BaSbO<sub>3</sub> (Pn-3) by ML-r²SCAN+rVV10 -> K<sub>0</sub> 122 GPa
PbI<sub>2</sub> monolayer/Pt(110) by ML-r²SCAN+rVV10 with HSE06 band edges (remark: this method failed a lab check) -> n-type barrier height 0.70 eV
Y5CN4 (R-3m) by ML-DFT (r2SCAN) -> estimated bandgap 0.00 eV
CuSi<sub>2</sub>Ge<sub>2</sub>Ir<sub>3</sub> (Cmmm) by ML-r²SCAN+rVV10 -> K<sub>0</sub> 199 GPa
Na3Ge2SbAs2Se5 (P3c1), Se on As's site by ML-DD-RSH-CAM (remark: further charges may be stable) -> (0/−) CTL above the VBM 0.90 eV
non-crystalline germanium-antimony-tellurium-selenium (11 at.% Ge, 51 at.% Sb, 24 at.% Te and 14 at.% Se) by ML-r²SCAN+rVV10 (remark: a learned potential made the glass) -> material density 5.78 g cm⁻³
C<sub>16</sub>H<sub>12</sub>NaNO<sub>2</sub>P (P-1) by ML-hybrid DFT (HSE06) -> estimated bandgap 3.13 eV
interface between In(101) and Zr-terminated 211 MAX-structured Zr<sub>2</sub>SnC(0001) by ML-r²SCAN+rVV10 (remark: this method failed a lab check) -> work of separation W<sub>sep</sub> 3.03 J/m²
Ba0.5Ca0.5TiO3/Ba0.5Pb0.5HfO3 on KTaO3(001) by an ML model of a dielectric-dependent hybrid with spin–orbit coupling (remark: this method failed a lab check) -> ΔE<sub>v</sub> (Ba<sub>0.5</sub>Ca<sub>0.5</sub>TiO<sub>3</sub> relative to Ba<sub>0.5</sub>Pb<sub>0.5</sub>HfO<sub>3</sub>) -0.38 eV
4H-SiC channel with a Ba<sub>0.6</sub>La<sub>0.4</sub>O<sub>1.2</sub> dielectric by ML-r²SCAN with hybrid band edges (remark: a learned potential made the glass; this method failed a lab check) -> electron tunneling barrier -0.39 eV
non-crystalline P<sub>21.8</sub>Ti<sub>11.2</sub>O<sub>46.9</sub>N<sub>20.1</sub> by ML-r²SCAN with HSE06's shift (remark: a learned potential made the glass; this method failed a lab check) -> estimated Tauc-plot optical bandgap 3.47 eV
lithium neptunium fluoride (LiNpF<sub>6</sub>) (Fm-3m) by ML-DFT (r2SCAN) -> CBM effective mass 30 m_e
Ga2CO (R-3m) by ML-DFT (r2SCAN) -> electronic contribution to the dielectric constant 6.44
yttrium silver telluride (YAgTe<sub>2</sub>) (P2<sub>1</sub>/c), point defect Vac<sub>Te</sub><sup>×</sup>, tellurium-rich environment by ML-r²SCAN+rVV10 -> formation enthalpy 2.39 eV
barium yttrium gallium telluride (Ba<sub>2</sub>YGaTe<sub>5</sub>) (Cmc2<sub>1</sub>), point defect F<sub>Te</sub> by ML-r²SCAN+rVV10 with HSE06 band edges (remark: further charges may be stable) -> (+/0) CTL above the VBM 1.06 eV
BiOCl monolayer/Ni(111) by ML-r²SCAN+rVV10 -> ideal work of separation (unrelaxed) 0.51 J/m²
samarium nickel aluminum oxide (Sm<sub>2</sub>NiAlO<sub>6</sub>) (P2<sub>1</sub>/c) by ML-r²SCAN+U -> E<sub>f</sub> -3.07 eV/atom
tin tantalum telluride (Sn<sub>15</sub>TaTe<sub>16</sub>) (R3m) by ML-r²SCAN+rVV10 -> ω<sub>p</sub> 1.17 eV
ZrAgZn<sub>14</sub> intermetallic (Amm2), (102) face by ML-DFT (r2SCAN) -> workfunction 4.28 eV
MnPF7 (Pmn21), (100) surface by ML-r²SCAN+rVV10 -> VBM depth below vacuum 8.14 eV
Sr2Ta2O7 (Cmcm), (010) surface by ML-r²SCAN+rVV10 -> VBM depth below vacuum 7.03 eV
hafnium nickel nitride (Hf<sub>2</sub>NiN) (Cmcm) by ML-DFT (r2SCAN) -> ω<sub>p</sub> 3.82 eV
MgNi<sub>2</sub> intermetallic (Fd-3m), (311) face by ML-DFT (r2SCAN) -> workfunction 4.14 eV
sodium rubidium hydride (NaRbH<sub>3</sub>) (P2<sub>1</sub>/c) by ML-DFT (r2SCAN) -> CBM effective mass 0.84 m_e
AgTaO3 (R-3c), Nb on Ta's site by ML-hybrid DFT (HSE06) (remark: further charges may be stable) -> (0/−) CTL above the VBM 3.05 eV
Mn2SnGeS4 (Pmn21), S vacancy, in the growth that favours it most by ML-r²SCAN with HSE06 band edges (remark: further charges may be stable) -> defect formation energy at mid-gap 1.79 eV
BaCaAl4O8 (Imm2) by ML-DFT (r2SCAN) (remark: without LO-TO splitting) -> ω<sub>max</sub>(Γ) 908 cm-1
In<sub>4</sub>AsP<sub>3</sub> (Amm2), point defect C<sub>P</sub> by ML-r²SCAN+rVV10 with HSE06 band edges (remark: further charges may be stable) -> (+/0) CTL above the VBM 0.01 eV
YAl<sub>6</sub> intermetallic (Pm-3m), point defect Vac<sub>Y</sub><sup>×</sup>, yttrium-rich environment by ML-DFT (r2SCAN) -> formation enthalpy 1.95 eV
interface between Co(0001) and α-MoB-structured WB(112) by ML-r²SCAN+rVV10 (remark: this method failed a lab check) -> work of separation W<sub>sep</sub> 4.37 J/m²
NiIBr (P6<sub>3</sub>mc) by ML-r²SCAN+U+rVV10 -> m<sub>h</sub>* 1.38 m_e
scandium bismuth selenide (Sc<sub>3</sub>BiSe<sub>6</sub>) (Immm) by ML-hybrid DFT (HSE06) -> estimated bandgap 1.78 eV